ML-r2SCAN gives KPd2Se3 (space group R-3m) a ΔHf of -0.7 eV per atom.
ML-r2SCAN gives In2WN4 (space group Pnma) a bulk modulus of 149 GPa.
ML-r2SCAN+rVV10 predicts that Ca4Bi2O(001) [I4/mmm] on top of BiGaO3(001) [Pcca] (remark: this method failed a lab check) has a W_sep of 1.0 J/m^2.
ML-r2SCAN+rVV10 with HSE06 band edges gives TiSi2(010) [Cmcm] deposited on MgO(100) [Fm-3m] (remark: this method failed a lab check) an n-SBH of 2.4 eV.
ML-r2SCAN with hybrid band edges gives the SiGe–a-PTaO5 interface (remark: a learned potential made the glass; this method failed a lab check) a conduction band offset (PTaO5 relative to SiGe) of 1.4 eV.
ML-r2SCAN gives Ca6ZnIn (space group I4/mmm) a resistivity ρ at 300 K of 22 micro-ohm cm.
ML-r2SCAN+rVV10 gives Ta13Nb13H28O14 (space group P-3) an estimated band-gap energy of 0.0 eV.
ML-r2SCAN+D4 gives Na2Pb2Ge2O7 (space group P-3) a ΔHf of -1.8 eV per atom.
ML-RPBE gives the (105) surface of YCu2P2 (space group I4/mmm) a H adsorption energy (RPBE) of -0.1 eV.
ML-r2SCAN+rVV10 with HSE06 band edges gives ThN(100) [Fm-3m] deposited on BeO(11-20) [P6_3mc] (remark: this method failed a lab check) an n-SBH of 3.8 eV.
ML-r2SCAN+rVV10 predicts that CoSn(0001) [P6/mmm] on top of BaO2(001) [I4/mmm] (remark: this method failed a lab check) has a W_sep of 2.2 J/m^2.
ML-r2SCAN predicts that a neutral Zn vacancy in ZnHf4N3 (space group P63/mmc) (Zn-rich) has an E_form of 2.2 eV.
ML-r2SCAN+rVV10 gives ZnS(110) [F-43m] on top of BaSnO3(110) [Pm-3m] (remark: this method failed a lab check) a W_sep of 1.1 J/m^2.
ML-r2SCAN gives the (100) face of Ba3Cu2Ag4 (space group C2/m) a vacuum work function of 2.5 eV.
ML-r2SCAN predicts that a film of crystalline Mo3Nb on a-HfSiO4, with 4.5 O/nm² at the interface (remark: a learned potential made the glass; this method failed a lab check) has an effective work function of 4.4 eV.
ML-r2SCAN+rVV10 with HSE06 band edges gives the GaN(11−20)–W(110) interface an n-SBH of 1.0 eV.
ML-r2SCAN predicts that Ca3Be3Nb4Zn2O18 (space group Fmmm) has an ε(0) of 31.
ML-PBEsol+SOC gives CuSn (space group P6_3/mmc) a resistivity ρ at 300 K of 6 micro-ohm cm.
ML-HSE06+SOC gives the junction between Sn and GaAs0.4375Sb0.5625 on Ge(110) (remark: this method failed a lab check) a barrier height for electrons going from Sn to GaAs0.4375Sb0.5625 of 0.3 eV.
ML-r2SCAN+rVV10 gives Bi2MnHfS6 (space group R-3) an effective mass (holes) of 2.0 mₑ.
ML-r2SCAN+rVV10 gives InSc7Sb8 (space group F-43m) an effective mass of electrons of 0.6 mₑ.
ML-r2SCAN gives amorphous 52SiO2–15.6Lu2O3–18.5GeO2–13.9TiO2 (mol%) (remark: a learned potential made the glass) a total dielectric constant (electronic + ionic) of 8.
ML-r2SCAN gives crystalline OsC on amorphous ZrO2 (remark: a learned potential made the glass) a work of separation W_sep without relaxation of 1.8 J/m^2.
ML-r2SCAN gives Pd2AgSb2 (space group C2/m) a shear modulus of 25 GPa.